Task: estimate the ML-r²SCAN+U result for Mg3CoAl12Si4O24(BO3)4 [Pm].
Answer: separation of the two highest valence bands in the VBM spin channel 0.054 eV

Task: estimate the ML-r2SCAN result for Hf4C2GeS [Pmma, No. 51].
Answer: volume 15.3 Å^3/atom